Estimates, from a fitted model

ML-estimated enthalpy of formation [eV/at.]:
CsMn2BrO5, -1.75
Cs6SrSe4, -1.48
Ag2CuO2, -0.41
CaSnF6 [P42/mmc], -3.28
Rb3LaSn6Cl18, -1.58
InO2 [Fm-3m], -1.46
LaVO [R-3m], -1.97
Sn3Os2, 0.01